Calculated results with some random noise added

{"compound": "monoclinic HfO2", "space_group": "P21/c", "system": "S on O's site next to interstitial H", "method": "approximate HSE06", "remark": "a level of S_O–H_i may be missing", "binding energy (positive if they attract) (Fermi level at the conduction band's bottom) [eV]": 0.29}